Properties predicted by machine learning for known or invented materials:

With ML-r2SCAN meta-GGA, we obtain for Ca2MgMoO6 in R3 a CBM effective mass of 4 m₀.

Calculations on Al2 F8 Fr1 K1 in P1, #1 with ML-r2SCAN meta-GGA yield a CBM effective mass of 0.5 m₀.

Calculations on Rb4CaF6 in R-3c with ML-r2SCAN+U yield a CBM effective mass of 0.5 m₀.

With ML-r2SCAN+rVV10, we obtain for Mg2Sb2O2Se3 in C2/m a CBM effective mass of 0.3 m₀.

Calculations on Zn5I2O12 in P312 with ML-r2SCAN meta-GGA yield a CBM effective mass of 0.3 m₀.

With ML-r2SCAN meta-GGA, we obtain for NaLaMgTeO6 in P21/m a CBM effective mass of 0.6 m₀.

With ML-r2SCAN meta-GGA, we obtain for Ac2 O11 Pt1 Se2 Tl1 in P1, #1 a CBM effective mass of 11 m₀.

With ML-r2SCAN meta-GGA, we obtain for Ca2 La1 O11 Ta3 in Immm, #71 a CBM effective mass of 1.1 m₀.

Calculations on C₁₇H₂₂O₅S in P1, #1 with ML-r2SCAN+rVV10 yield a CBM effective mass of 9 m₀.

With ML-r2SCAN+U, we obtain for Zn2MnSiO6 in P21 a CBM effective mass of 4 m₀.

Calculations on C₁₉H₁₇Cl₂PTc in P1̄, #2 with ML-r2SCAN+rVV10 yield a CBM effective mass of 14 m₀.

With ML-r2SCAN+U, we obtain for Cl6 K2 Rb1 U1 in R3, #146 a CBM effective mass of 5 m₀.

With ML-r2SCAN+rVV10, we obtain for C₇H₁₆AgAl₁₁N₄ in P1̄, #2 a CBM effective mass of 1.3 m₀.

Calculations on Ba3Si2S7 in Ima2 with ML-r2SCAN meta-GGA yield a CBM effective mass of 1.4 m₀.

Calculations on Ba14 P12 Sn3 in R3, #146 with ML-r2SCAN+rVV10 yield a CBM effective mass of 3 m₀.

Calculations on C₁₂H₁₅IO₃ in P1̄, #2 with ML-r2SCAN+rVV10 yield a CBM effective mass of 7 m₀.

With ML-r2SCAN+U, we obtain for MgAcMo2O8 in I-4 a CBM effective mass of 5 m₀.

Calculations on Au4 Bi2 O10 Sr3 Ti1 in R3, #146 with ML-r2SCAN meta-GGA yield a CBM effective mass of 0.7 m₀.

With ML-r2SCAN+rVV10, we obtain for Ba3 P3 Sc1 in P2₁/c, #14 a CBM effective mass of 1.8 m₀.

With ML-r2SCAN meta-GGA, we obtain for Br2 Eu1 Ge1 N2 Sr1 in Cm, #8 a CBM effective mass of 0.5 m₀.

Calculations on As1 Bi1 Fr4 Se6 in Pnma, #62 with ML-r2SCAN+rVV10 yield a CBM effective mass of 1.1 m₀.

Calculations on Cs1 H6 Li2 N4 Se2 in P1̄, #2 with ML-r2SCAN+rVV10 yield a CBM effective mass of 1.1 m₀.

Calculations on Fe1 H7 N1 O5 Tl4 in P2₁/c, #14 with ML-r2SCAN+rVV10 yield a CBM effective mass of 0.7 m₀.

With ML-r2SCAN+rVV10, we obtain for Cs3 In5 Na4 S11 in P2₁/c, #14 a CBM effective mass of 0.3 m₀.

Calculations on Ba2 Ce1 S6 Zr1 in Fm3̄m, #225 with ML-r2SCAN+rVV10 yield a CBM effective mass of 11 m₀.

Calculations on As6 B1 Nb3 O24 in R3, #146 with ML-r2SCAN meta-GGA yield a CBM effective mass of 5 m₀.

Calculations on Ga6 Ge2 Si1 Te3 in P1̄, #2 with ML-r2SCAN+rVV10 yield a CBM effective mass of 0.18 m₀.

Calculations on N3 Sc1 Zn3 in F4̄3m, #216 with ML-r2SCAN meta-GGA yield a CBM effective mass of 0.23 m₀.

With ML-r2SCAN meta-GGA, we obtain for LiBaLaS3 in Cmcm a CBM effective mass of 0.6 m₀.

Calculations on Cd3 Se2 Te1 in I4̄m2, #119 with ML-r2SCAN+rVV10 yield a CBM effective mass of 0.10 m₀.

Calculations on As1 Ca1 P1 Sr2 in P2₁/m, #11 with ML-r2SCAN+rVV10 yield a CBM effective mass of 0.4 m₀.

Calculations on H₁₀C₂₁Br₆N₆ in Pmm2, #25 with ML-r2SCAN+rVV10 yield a CBM effective mass of 3 m₀.